| Crystal | Space group | Theory | Remark | Highest zone-center phonon [cm-1] |
|---|---|---|---|---|
| Ba2 Ga1 Sc1 Te5 | No. 15 | ML-r2SCAN+rVV10 | without LO-TO splitting | 251 |
| Al1 Se2 Tl1 | No. 166 | ML-r²SCAN | without LO-TO splitting | 329 |